# ML estimates for real and hypothetical materials (not first-principles results)

CsTbS2 in P63/mmc | ML-r2SCAN | static dielectric constant: 11.8
Mg3AlAs3 in R-3 | ML-r2SCAN | static dielectric constant: 21.1
CaS2O7 in Fmm2 | ML-r2SCAN | static dielectric constant: 4.89
SrMgP3O2N5 in P2_1/c | ML-r2SCAN | static dielectric constant: 9.5
SrSnAsP in I2_12_12_1 | ML-HSEsol | static dielectric constant: 17.3
Ag2BeSiSe4 in I-4 | ML-HSE06 | static dielectric constant: 8.7
Li2Fe(SO4)2 in P21/c | ML-r2SCAN+U and HSE06 | static dielectric constant: 5.84
YTa2O5N in Pna2_1 | ML-r2SCAN | static dielectric constant: 36.9
Zn2BeS3 in Cc | ML-r2SCAN and r2SCAN+rVV10 | static dielectric constant: 8.3
SrAgBiTe3 in P2_1/m | ML-r2SCAN and r2SCAN+rVV10 | static dielectric constant: 30.7
Y2Mn3ZnP2O12 in Pnnm | ML-r2SCAN+U and HSE06 | static dielectric constant: 11.5
Mn2HfWO8 in Cmmm | ML-r2SCAN | static dielectric constant: 29.4
ordered Sr4Sb2Se0.5S0.5 in I-4 | ML-r2SCAN and r2SCAN+rVV10 | static dielectric constant: 16.9
CrAsO4 in I4_1md | ML-r2SCAN | static dielectric constant: 13.3
BiSc(BO3)2 in R-3 | ML-r2SCAN0 | static dielectric constant: 18.8
CdGa2As2O7 in R32 | ML-r2SCAN | static dielectric constant: 8.6